Approximate values from a learned model (not calculations)

We ran ML-DFT-r2SCAN on amorphous Si68B19Ti13 oxide (remark: a learned potential made the glass) and found that its static dielectric constant is 4.42. When amorphous Si21.1B5Ti3.7P3.7O66.4 is calculated with ML-DFT-r2SCAN (remark: a learned potential made the glass), the static dielectric constant is 4.47. We ran ML-DFT-r2SCAN on amorphous germanium-antimony-tellurium (25 at.% Ge, 30 at.% Sb and 45 at.% Te) (remark: a learned potential made the glass) and found that its static dielectric constant is 41.8. When amorphous Ga19Ti17.5O63.5 is calculated with ML-DFT-r2SCAN (remark: a learned potential made the glass), the static dielectric constant is 18.2. When amorphous As3Te7 is calculated with ML-DFT-r2SCAN (remark: a learned potential made the glass), the static dielectric constant is 29.6. When amorphous germanium-silicon-antimony-selenium (28 at.% Ge, 13 at.% Si, 14 at.% Sb and 45 at.% Se) is calculated with ML-DFT-r2SCAN (remark: a learned potential made the glass), the static dielectric constant is 15.9. When amorphous Al80In20 oxide is calculated with ML-DFT-r2SCAN (remark: a learned potential made the glass), the static dielectric constant is 10.0. When amorphous Si83La10B7 oxynitride with 46% N is calculated with ML-DFT-r2SCAN (remark: a learned potential made the glass), the static dielectric constant is 7.9. We ran ML-DFT-r2SCAN on amorphous aluminum-copper-hydrogen (69 at.% Al, 6 at.% Cu and 25 at.% H, density 2.355 g/cm³) (remark: a learned potential made the glass) and found that its static dielectric constant is 15.6. When amorphous tantalum-germanium-selenium (42 at.% Ta, 34 at.% Ge and 24 at.% Se) is calculated with ML-DFT-r2SCAN (remark: a learned potential made the glass), the static dielectric constant is 18.6. When amorphous Cr77B23 oxynitride with 59% N is calculated with ML-DFT-r2SCAN (remark: a learned potential made the glass), the static dielectric constant is 15.9. When amorphous Zn32.3Ga5.5Si4.6In3.2O54.4 is calculated with ML-DFT-r2SCAN (remark: a learned potential made the glass), the static dielectric constant is 11.6. We ran ML-DFT-r2SCAN on amorphous Si23.6P10.1O53.7N12.6 (remark: a learned potential made the glass) and found that its static dielectric constant is 4.66. We ran ML-DFT-r2SCAN on amorphous C56Hf33Lu11 oxide (remark: a learned potential made the glass) and found that its static dielectric constant is 9.4. We ran ML-DFT-r2SCAN on amorphous Ga34.8Sc6.1O54.3N4.7 (remark: a learned potential made the glass) and found that its static dielectric constant is 12.6. When amorphous Ge26.3Sn3.7Hf3.3O66.7 is calculated with ML-DFT-r2SCAN (remark: a learned potential made the glass), the static dielectric constant is 7.6. When amorphous Hf73Zn22Ca5 oxide is calculated with ML-DFT-r2SCAN (remark: a learned potential made the glass), the static dielectric constant is 18.3. When amorphous In25.1Ga10.6Si3.5O60.7 is calculated with ML-DFT-r2SCAN (remark: a learned potential made the glass), the static dielectric constant is 13.8. We ran ML-DFT-r2SCAN on amorphous La58Si29Hf13 oxide (remark: a learned potential made the glass) and found that its static dielectric constant is 18.0. When amorphous silver-carbon-nitrogen-hydrogen (30 at.% Ag, 29 at.% C, 12 at.% N and 29 at.% H, density 2.013 g/cm³) is calculated with ML-DFT-r2SCAN (remark: a learned potential made the glass), the static dielectric constant is 11.4. When amorphous Al17.4Hf10.6Y9.8O62.1 is calculated with ML-DFT-r2SCAN (remark: a learned potential made the glass), the static dielectric constant is 14.4. When amorphous germanium-antimony-tellurium-selenium (26 at.% Ge, 15 at.% Sb, 9 at.% Te and 50 at.% Se) is calculated with ML-DFT-r2SCAN (remark: a learned potential made the glass), the static dielectric constant is 18.0. We ran ML-DFT-r2SCAN on amorphous Si23Y8.6P2.7O65.7 (remark: a learned potential made the glass) and found that its static dielectric constant is 6.68. We ran ML-DFT-r2SCAN on amorphous Si31Ge2.3O66.7 (remark: a learned potential made the glass) and found that its static dielectric constant is 3.86. We ran ML-DFT-r2SCAN on amorphous Si23.7Pb14.5O61.8 (remark: a learned potential made the glass) and found that its static dielectric constant is 9.4. We ran ML-DFT-r2SCAN on amorphous Hf28.5W2.6Ga1.6O67.3 (remark: a learned potential made the glass) and found that its static dielectric constant is 17.9. We ran ML-DFT-r2SCAN on amorphous Hf13Si11.6Al10.5O64.9 (remark: a learned potential made the glass) and found that its static dielectric constant is 9.7. We ran ML-DFT-r2SCAN on amorphous Al26.8Mg16.5O56.7 (remark: a learned potential made the glass) and found that its static dielectric constant is 8.8. When amorphous zirconium-antimony-tellurium-sulfur (12 at.% Zr, 4 at.% Sb, 25 at.% Te and 59 at.% S) is calculated with ML-DFT-r2SCAN (remark: a learned potential made the glass), the static dielectric constant is 17.8. When amorphous In28.9Zn12.3Ga1.3O57.5 is calculated with ML-DFT-r2SCAN (remark: a learned potential made the glass), the static dielectric constant is 15.2. When amorphous Si62Ca22Al16 oxynitride with 74% N is calculated with ML-DFT-r2SCAN (remark: a learned potential made the glass), the static dielectric constant is 10.1. When amorphous Al29.4Hf7.1Nb3.2O48.2N12.1 is calculated with ML-DFT-r2SCAN (remark: a learned potential made the glass), the static dielectric constant is 12.5.